Estimated by a model fitted to DFT

Task: estimate the ML-estimated r2SCAN+rVV10 result for orthorhombic LaOS (110)/InSe (0001) (P6_3/mmc).
Answer: ideal work of separation (W_sep) 0.38 J m⁻²

Task: estimate the ML-estimated r2SCAN+rVV10 result for hexagonal SrPd5 (10-10)/orthorhombic SrTa2O6 (100) (remark: this method failed a lab check: work of separation).
Answer: ideal work of separation (W_sep) 1.24 J m⁻²

Task: estimate the ML-estimated r2SCAN+rVV10 result for P63/mmc Ti(10-11) on I4/mcm Ta2Ni(211).
Answer: ideal work of separation (W_sep) 4.61 J m⁻²

Q: What does ML-estimated r2SCAN+rVV10 give for trigonal Ta2C (0001)/cubic SnF3 (111) (remark: this method failed a lab check: work of separation)?
A: The ideal work of separation (W_sep) is 1.71 J m⁻².